Machine-learning estimates, not calculations

4H-SiC, Ga_C–N_C pair / surrogate DFT-HSE06 / binding energy (positive if they attract) (between neutral defects) 2.71 eV
m-HfO2, Ba_Hf–La_Hf pair / surrogate DFT-HSE06 / binding energy (positive if they attract) (Ba_Hf(0) + La_Hf(-1) → Ba_Hf–La_Hf(-1)) 0.5 eV
monoclinic Ga2O3, Al_Ga–Nb_Ga pair / surrogate DFT-HSE06 / binding energy (positive if they attract) (between neutral defects) 0.01 eV
monoclinic ZrO2 [P2_1/c, No. 14], Ca_Zr–V_Zr pair / ML-estimated DFT-HSE06 (remark: shallow levels aren't counted) / transition level above valence band (0/-2) 1.53 eV
wurtzite AlN [P6_3mc, No. 186], As_N–As_N pair / surrogate DFT-HSE06 (remark: shallow levels aren't counted) / transition level above valence band (+2/+1) 1.8 eV
α-Al2O3 [R-3c, No. 167], V_O–Fe_i pair / ML-predicted DFT-HSE06 / binding energy (positive if they attract) (v_O(+2) + Fe_i(+2) → v_O–Fe_i(+4)) -0.91 eV
cubic diamond (C), Be_i–N_i pair / ML-predicted DFT-HSE06 / binding energy (positive if they attract) (Be_i(+1) + N_i(-1) → Be_i–N_i(0)) 3.96 eV